{"formula": "KRb2Li2Gd6AgS12", "sg": "Pnma, no. 62", "xc": "ML-r²SCAN", "highest phonon frequency [cm-1]": 379}
{"formula": "KNaGeO3", "sg": "Pna21", "xc": "ML-r²SCAN", "highest phonon frequency [cm-1]": 866}
{"formula": "Zn2SeS", "sg": "P4mm", "xc": "ML-r2SCAN+rVV10", "highest phonon frequency [cm-1]": 334}
{"formula": "Ca2La", "sg": "I4/mmm, no. 139", "xc": "ML-r2SCAN+rVV10", "highest phonon frequency [cm-1]": 170}